Properties predicted by machine learning for possibly hypothetical materials (not calculations).

ML-r2SCAN meta-GGA run on Li3La6C22N2Cl7 (R3m) finished: unscreened plasma frequency = 2.93 eV